Estimated by a model fitted to DFT

compound, theory, remark, work of separation [J/m²]
Fm-3m Co2MnGa(110) on R-3m Bi2Se3(0001), surrogate r²SCAN+rVV10, this method failed a lab check: work of separation, 1.12
half-Heusler TmNiSb (110) on tetragonal Ba2CaWO6 (112), surrogate r²SCAN+rVV10, -, 1.75
rhombohedral RbLuS2 (10-14) on zinc-blende AgI (111)B, surrogate r²SCAN+rVV10, -, 0.34
face-centered cubic Ac (111) on tetragonal ZnSnP2 (110), surrogate r²SCAN+rVV10, this method failed a lab check: work of separation, 2.04